Li2Ca2Y2NiTe4O20 [P2/c], (100) surface, from the bulk band edges by ML-DFT-r2SCAN -> ionization energy 6.09 eV
a-Zn–In–Si–O (40.6 at.% Zn, 5.3 at.% In, 1.9 at.% Si and 52.3 at.% O) by ML-r2SCAN+rVV10 (remark: a learned potential made the glass) -> tensile modulus 91 GPa
Pd2Ga deposited on c-BN (001) by ML-DFT-r2SCAN -> interfacial energy γ 4.94 J m⁻²
VCa2GaTe4 [I-4] by ML-DFT-HSE06 -> predicted bandgap 1.05 eV
SrRhSn [C2/m], neutral missing strontium atom, Sr-rich by ML-DFT-r2SCAN -> ΔE_f 2.85 eV
NiSc2S4 [Cmmm] by ML-DFT-r2SCAN -> bulk modulus K 70 GPa
Zr3Cu4Si2 deposited on gallium nitride (000-1) by ML-r2SCAN with HSE06 band edges (remark: this method failed a lab check) -> Schottky barrier Φ_n 0.84 eV
Fm-3m magnesium selenide (100)/Fddd indium oxyfluoride (011) stack by ML-r2SCAN+rVV10 with HSE06 band edges -> valence-band offset (film minus the substrate) 2.64 eV
YTiSbO6(10-12) [P-31c], from the bulk band edges by ML-DFT-HSE06 -> ionization energy 8.51 eV
Sr3Al2O6 [I4/mmm] by ML-r2SCAN, averaged at 300 K, over all directions -> mean hole effective mass m_h* 1.17 m0
LiCoWO4 [Pnma] by ML-r2SCAN+U and HSE06 -> electronic part of the relative permittivity (ε_el) 4.76
In0.3125Ga0.6875Sb/AlSb on InP(001) by ML-HSE06+SOC (remark: this method failed a lab check) -> conduction-band offset (second layer minus the first layer) 0.14 eV